Predictions of a model fitted to DFT for materials that may not exist:

ML-DFT (r2SCAN) run on Zr4AuSiN2 (P-6m2) finished: permittivity at 633 nm (ε1) = -2.9
ML-DFT (r2SCAN) run on Zn4Rh5Ge (P4/mmm) finished: permittivity at 633 nm (ε1) = -0.3
ML-DFT (r2SCAN) run on Nb6MoPt (I4/mmm) finished: permittivity at 633 nm (ε1) = -10.5
ML-DFT (r2SCAN) run on SrCaGe₂As₂Ru₂Rh₂ (C2/m, monoclinic) finished: permittivity at 633 nm (ε1) = 4.6
ML-DFT (r2SCAN) run on IrAg2Ga8 (Pnma) finished: permittivity at 633 nm (ε1) = -8.4
ML-DFT (r2SCAN) run on Cd₅Fe₉Co₆ (I4₁/a, tetragonal) finished: permittivity at 633 nm (ε1) = -4.8
ML-DFT (r2SCAN) run on Zr₂RuPd₂ (I4/mmm, tetragonal) finished: permittivity at 633 nm (ε1) = 6.9
ML-DFT (r2SCAN) run on InTaSe2 (P-6m2) finished: permittivity at 633 nm (ε1) = 2.2
ML-DFT (r2SCAN) run on Sc5Hf2N7 (R-3m) finished: permittivity at 633 nm (ε1) = 0.0
ML-DFT (r2SCAN) run on CaAgZnIn (F-43m) finished: permittivity at 633 nm (ε1) = -21.3
ML-r²SCAN+rVV10 run on Mg3Bi3Ir2OsPd3 (Imma) finished: permittivity at 633 nm (ε1) = -0.9
ML-DFT (r2SCAN) run on ZnScPt₂ (P-6m2, hexagonal) finished: permittivity at 633 nm (ε1) = -2.4